Values estimated by a neural network for known or invented materials (not first-principles results)

[ML-r2SCAN+rVV10] a-As-Se-Ge (33 at.% Se and 23 at.% Ge, balance As) (remark: a learned potential made the glass): mean coordination = 3
[ML-r2SCAN+rVV10] a-Si-H-B-O (24 at.% H, 6 at.% B and 4 at.% O, balance Si, ρ = 1.870 g/cm³) (remark: a learned potential made the glass; the potential biases the coordination): mean coordination = 4
[ML-r2SCAN+rVV10] amorphous Y11Ga89 (remark: a learned potential made the glass): mean coordination = 8
[ML-r2SCAN] Co-Ti-B metallic glass (29 at.% Ti and 11 at.% B, balance Co) (remark: a learned potential made the glass): mean coordination = 12
[ML-r2SCAN] Ni-Si metallic glass (26 at.% Si, balance Ni) (remark: a learned potential made the glass): mean coordination = 12
[ML-r2SCAN+rVV10] a-N-Au (34 at.% Au, balance N, ρ = 2.391 g/cm³) (remark: a learned potential made the glass; the potential biases the coordination): mean coordination = 4
[ML-r2SCAN+rVV10] amorphous As40Hf27S7Te26 (remark: a learned potential made the glass): mean coordination = 5
[ML-r2SCAN] Mo-B-In metallic glass (28 at.% B and 25 at.% In, balance Mo) (remark: a learned potential made the glass): mean coordination = 10
[ML-r2SCAN+rVV10] a-Ge-Se-Te (21 at.% Se and 19 at.% Te, balance Ge) (remark: a learned potential made the glass): mean coordination = 3
[ML-r2SCAN+rVV10] a-Si-H-O-B (34 at.% H, 15 at.% O and 12 at.% B, balance Si, ρ = 1.978 g/cm³) (remark: a learned potential made the glass; the potential biases the coordination): mean coordination = 4
[ML-r2SCAN+rVV10] a-Al-O-Ti-B (10 at.% O, 9 at.% Ti and 7 at.% B, balance Al, ρ = 2.172 g/cm³) (remark: a learned potential made the glass; the potential biases the coordination): mean coordination = 6
[ML-r2SCAN+rVV10] a-Te-Si-As (16 at.% Si and 7 at.% As, balance Te) (remark: a learned potential made the glass): mean coordination = 2
[ML-r2SCAN+rVV10] amorphous P29S71 (remark: a learned potential made the glass): mean coordination = 2
[ML-r2SCAN] In-Ti metallic glass (11 at.% Ti, balance In) (remark: a learned potential made the glass): mean coordination = 7
[ML-r2SCAN+rVV10] a-Nb-B-H (31 at.% B and 9 at.% H, balance Nb, ρ = 2.975 g/cm³) (remark: a learned potential made the glass; the potential biases the coordination): mean coordination = 8
[ML-r2SCAN+rVV10] a-Co3H (ρ = 1.958 g/cm³) (remark: a learned potential made the glass; the potential biases the coordination): mean coordination = 9